ML estimates for materials that may not exist (not first-principles results)

Within ML-r2SCAN and HSE06, Ho2Cu(PoO4)2(TeO3)2 (P-1) is found to have an electronic contribution to the dielectric constant of 4.16.
silicon magnesium oxynitride glass (Mg/(Si+Mg) = 0.38, N/(N+O) = 0.31) was studied in ML-r2SCAN (remark: a learned potential made the glass), where its static relative permittivity εr equals 7.9.
A single aluminum impurity atom in α-Ta was studied in ML-r2SCAN, where its solution energy relative to the elemental solute equals -0.41 eV.
A single bismuth impurity atom in Au was studied in ML-r2SCAN, where its solution energy relative to the elemental solute equals 0.75 eV.
Within ML-r2SCAN, ordered Cs0.625Rb0.375F (R-3m) is found to have a mh* of 2.44 mₑ.
Interstitial H in HgCd3Te4 (I-42m) was studied in an ML model of the study of a defect (r2SCAN+rVV10, against HSE06's band edges) (remark: further charges may be stable), where its defect formation energy at mid-gap under the most favorable growth conditions equals 1.64 eV.
Within ML-r2SCAN+rVV10, amorphous Si80Ba13P7 oxynitride with 71% N (remark: a learned potential made the glass) is found to have a formation energy per atom of -1.60 eV atom⁻¹.
Within ML-r2SCAN+rVV10, RbCuThSe3 (Cmcm) is found to have a Tr(κL)/3 of the isotopically pure material at 300 K (BTE, r2SCAN functional) of 1.64 W/(m·K).
Within ML-r2SCAN+rVV10 with HSE06 band edges, 1L-InSe contacted by Ag (111) (remark: this method failed a lab check) is found to have a ΦBn of 0.14 eV.
the CdSe (10-10) [P63mc]/NaCl (100) [Fm-3m] heterojunction was studied in ML-r2SCAN+rVV10 with HSE06 band edges, where its VBM of CdSe relative to NaCl equals 2.28 eV.
Within ML-r2SCAN, Ca9Zr5Te6Pd2(101) (P21) is found to have an adsorption energy of CO calculated with the r²SCAN functional of -2.83 eV.
The (031) surface of Y4Ti3O12 (P-1) (from the bulk band edges) was studied in ML-HSE06, where its VBM depth below vacuum equals 7.36 eV.
LiTlCeBr6(30-31) (P-31c) was studied in ML-r2SCAN+rVV10, where its VBM depth below vacuum equals 6.83 eV.
Within ML-r2SCAN+rVV10, Rb6Ag3RuI9Br3 (Pmna) (remark: without LO-TO splitting) is found to have an ω_max(Γ) of 203 cm^-1.
a-Te0.57Si0.37B0.06O0.85N0.75 was studied in ML-r2SCAN with HSE06's shift (remark: a learned potential made the glass; this method failed a lab check), where its estimated Eg (Tauc) equals 2.63 eV.
A neutral vacant Sr site (VSr) in SrCoGa4 (P-62m) (Sr-rich chemical potentials) was studied in ML-r2SCAN, where its formation enthalpy equals 2.50 eV.
bilayer ThS3 was studied in ML-r2SCAN+rVV10 (remark: this method failed a lab check), where its interfacial work of separation equals 0.279 J/m2.
Within ML-r2SCAN with HSE06 band edges, a native C interstitial (C_i) in GeC (P3m1) (remark: further charges may be stable) is found to have an ε(0/-) − Ev of 2.04 eV.
Within ML-r2SCAN, Sc5LaN4 (C2/m) is found to have a plasma energy ħω_p of 2.63 eV.
Within ML-r2SCAN, MgSn2F6 (P21/c) is found to have a me* of 1.27 mₑ.
Within ML-r2SCAN, PdGe2 (Cmce) is found to have a ΔHf of -0.14 eV atom⁻¹.
amorphous Au54Ti29Ga17 alloy was studied in ML-r2SCAN (remark: a learned potential made the glass), where its formation energy per atom equals -0.31 eV atom⁻¹.
Within ML-r2SCAN+rVV10 with HSE06 band edges, Sn(100) on Sr2TiO4(001) (K2NiF4 structure) is found to have a ΦBn of 0.33 eV.
Pr5Sc5Si4Br18 (P-1) was studied in ML-HSE06 (remark: 4f levels left out), where its estimated energy band gap equals 0.85 eV.